Properties predicted by machine learning

When a S antisite on the Hg site in HgBa₂S₃ [P2/c] is calculated with ML-r2SCAN+rVV10 with HSE06 band edges (remark: further charges may be stable), the transition level above valence band (+1/0) is 0.74 eV.

When a Rh antisite on the Cu site in CuAgRh₂S₄ [Pc] is calculated with ML-r2SCAN+rVV10 with HSE06 band edges (remark: further charges may be stable), the transition level above valence band (+1/0) is 0.63 eV.

When an As-on-S substitution in ordered Hf₀.₇₅Zr₀.₂₅S₂ [R3̄m] is calculated with ML-HSE06 (remark: further charges may be stable), the transition level above valence band (+1/0) is 0.57 eV.

When a C-on-N substitution in PtN₂S₂ [C2/m] is calculated with ML-DD-RSH-CAM (remark: further charges may be stable), the transition level above valence band (+1/0) is 1.62 eV.

When a La-on-Ca substitution in Ca₃HfZr₂N₆ [C2/m] is calculated with ML-r2SCAN with HSE06 band edges (remark: further charges may be stable), the transition level above valence band (+1/0) is 1.36 eV.

When a missing Nb atom in SrLa₂Nb₂WO₁₂ [C2/c] is calculated with ML-DD-RSH-CAM (remark: further charges may be stable), the transition level above valence band (+1/0) is 2.54 eV.

When a missing P atom in CaMgZnSi₂P₅ [P1̄] is calculated with ML-DD-RSH-CAM (remark: further charges may be stable), the transition level above valence band (+1/0) is 0.97 eV.

When interstitial O in KLiMoO4 [Cc] is calculated with ML-r2SCAN with HSE06 band edges (remark: further charges may be stable), the transition level above valence band (+1/0) is 1.18 eV.

We ran ML-HSE06 on a native Al interstitial in AgCuAl₂Se₄ [I4̄] (remark: further charges may be stable) and found that its transition level above valence band (+1/0) is 2.02 eV.

We ran ML-HSE06 on a W-on-Ta substitution in indium tantalate (InTaO₄) [P2/c] (remark: further charges may be stable) and found that its transition level above valence band (+1/0) is 3.94 eV.

We ran ML-r2SCAN+rVV10 with HSE06 band edges on a Hf-on-Al substitution in LiTiNiAl [F4̄3m] (remark: further charges may be stable) and found that its transition level above valence band (+1/0) is 0.87 eV.

We ran ML-r2SCAN with HSE06 band edges on a Gd-on-Li substitution in LiSbTeO₆ [R3] (remark: further charges may be stable; 4f levels left out) and found that its transition level above valence band (+1/0) is 3.26 eV.